Surrogate-model predictions:

With ML-r2SCAN+rVV10 with HSE06 band edges, we obtain for a hexagonal Ti(10-10)/rhombohedral GeTe(11-20) Schottky contact (remark: this method failed a lab check) a hole barrier of 0.2 eV.

Calculations on a bct In(001)/rhombohedral KLaTe2(10-14) Schottky contact with ML-r2SCAN+rVV10 with HSE06 band edges (remark: this method failed a lab check) yield a hole barrier of 1.3 eV.

With ML-r2SCAN+rVV10 with HSE06 band edges, we obtain for an orthorhombic LaRh(010)/skutterudite IrSb3(110) Schottky contact (remark: this method failed a lab check) a hole barrier of -0.2 eV.

Calculations on an orthorhombic ZrGe2(010)/cubic RbBr(110) Schottky contact with ML-r2SCAN+rVV10 with HSE06 band edges (remark: this method failed a lab check) yield a hole barrier of 4.4 eV.

Calculations on a D0a Cu3Al(100)/cubic CaS(100) Schottky contact, lattice match 2 with ML-r2SCAN+rVV10 with HSE06 band edges (remark: this method failed a lab check) yield a hole barrier of 2.2 eV.

Calculations on P63/mmc Ti(10-11) on Pnma BaCeO3(010) with ML-r2SCAN+rVV10 with HSE06 band edges (remark: this method failed a lab check) yield a hole barrier of 3.2 eV.

Calculations on a trigonal Sc2C(0001)/tetragonal SnO2(110) Schottky contact with ML-r2SCAN+rVV10 with HSE06 band edges (remark: this method failed a lab check) yield a hole barrier of 3.5 eV.

Calculations on a tetragonal FePt(001)/tetragonal BaTiO3(100) Schottky contact with ML-r2SCAN+rVV10 with HSE06 band edges (remark: this method failed a lab check) yield a hole barrier of 3.0 eV.